# Machine-learning estimates (not calculations)

ML α-In₂Se₃ (octahedral In down) in contact with Ru(0001) was studied in ML-r2SCAN+rVV10, where its unrelaxed work of separation equals 2.13 J/m².
Within ML-r2SCAN+rVV10, ML GeSe in contact with PdBi₂ is found to have a unrelaxed work of separation of 0.45 J/m².
Within ML-r2SCAN+rVV10, ML WSe₂ in contact with Ag(110) is found to have a unrelaxed work of separation of 0.69 J/m².
ML GaSe in contact with PtTe was studied in ML-r2SCAN+rVV10, where its unrelaxed work of separation equals 0.28 J/m².
Within ML-r2SCAN+rVV10, ML arsenene in contact with CoSi₂(111) is found to have a unrelaxed work of separation of 0.79 J/m².
ML TiS₃ in contact with Mo(100) was studied in ML-r2SCAN+rVV10, where its unrelaxed work of separation equals 5.97 J/m².
ML WSSe (Se side down) in contact with Ag(110) was studied in ML-r2SCAN+rVV10, where its unrelaxed work of separation equals 0.67 J/m².
ML SnSe₂ in contact with Co(101̄0) was studied in ML-r2SCAN+rVV10, where its unrelaxed work of separation equals 4.91 J/m².